Estimates for ideal, clean interfaces

Formula & Functional & Remark & Ideal work of separation [J m⁻²] \\
\hline
Co₂Al₉ (001)/IrO₂ (110) & estimated r²SCAN+rVV10 & - & 4 \\
Co₂Si (001)/LaCu₂ (10-11) & estimated r²SCAN+rVV10 & - & 3 \\
ScN (100)/ZnSb₂O₆ (100) & estimated r²SCAN+rVV10 & - & 1.4 \\
MgAu (110)/Pt₃Si (11-1) & estimated r²SCAN+rVV10 & - & 2.7 \\
WTe₂ (001)/RbHoO₂ (10-11) & estimated r²SCAN+rVV10 & this method failed a lab check: work of separation & 0.3 \\
Pm-3m FeCo(110) on Pca21 CoAsS(010) & estimated r²SCAN+rVV10 & this method failed a lab check: work of separation & 2.5 \\
ZnGa₂O₄ (001) (spinel structure) covered by NiAl (110) & estimated r²SCAN+rVV10 & this method failed a lab check: a work of adhesion's change between two substrates & 1.2 \\
Ba₃P₄ (010)/BaO (100) & estimated r²SCAN+rVV10 & - & 0.5 \\